Learned estimates of DFT results:

[ML-r2SCAN meta-GGA] Y8NbCu8Ru2 (P-3m1): bulk modulus B0 = 89 GPa
[ML-r2SCAN meta-GGA] platinum, dilute-limit Fe incorporation: enthalpy of solution from the pure element = -1.36 eV
[ML-r2SCAN meta-GGA] Ni12Sn3Se (P4/mmm): predicted band gap = 0.00 eV
[ML-HSE06 hybrid DFT] LiTaI6 (R-3), (10-14) surface, from the bulk band edges: valence band maximum below the vacuum level = 6.59 eV
[ML-HSE06 + SOC] Zn0.1875Cd0.8125Se/MgS on In0.75Ga0.25As0.0625P0.9375(001) (remark: this method failed a lab check): conduction band lineup (MgS measured from Zn0.1875Cd0.8125Se) = 1.39 eV
[ML-r2SCAN meta-GGA] tetragonal ScTi4N4 (I4/m, no. 87): electrical resistivity at 300 K = 31.3 uOhm cm
[ML-r2SCAN meta-GGA] orthorhombic Sn3CrSe2Sb2 (Cmm2, no. 35): shear modulus = 20.6 GPa
[ML-r2SCAN+rVV10] tetragonal NbBO4(001) slab (I-4, no. 82): valence band maximum below the vacuum level = 8.92 eV
[ML-r2SCAN+rVV10 with HSE06 band edges] rhombohedral Sr2NI(11-20) on a tetragonal CuInS2(101) substrate, lattice match 2: valence band lineup (Sr2NI measured from CuInS2) = -0.02 eV
[ML-r2SCAN meta-GGA] orthorhombic YVIr2Sb2 (Pmn21, no. 31): static k value = 28.3
[ML-r2SCAN+rVV10] cubic SiC2N4(110)/cubic AgBr(100) junction (remark: this method failed a lab check): ideal work of separation = 0.26 J m⁻²
[ML-r2SCAN meta-GGA] Cu alloyed with Sn (T = 400 K): grain boundary segregation free energy = -0.63 eV